ML-r²SCAN predicts that Y3Se2 (Pnma) has a shear modulus of 40.4 GPa.
ML-r²SCAN gives Lu9 O5 Rh5 Sm6 (P4/mmm) a shear modulus of 48.3 GPa.